Within ML-r²SCAN+rVV10, Mo(110) on a MgB2(10−11) substrate (remark: this method failed a lab check) is found to have a contact angle (CA) of 81 degrees.
a film of NbGa3(101) on CaF2(110), lattice match 2 was studied in ML-r²SCAN+rVV10, where its d_min (film–substrate) equals 2.08 Å.
Within ML-r²SCAN, Mo4VW4 in #69 is found to have a R at λ = 650 nm of 59.1 %.
Within ML-r²SCAN + spin-orbit coupling, Be2Ga2N4Sr in #8 is found to have a spin-orbit-induced spin splitting in the valence band of 0.13 meV.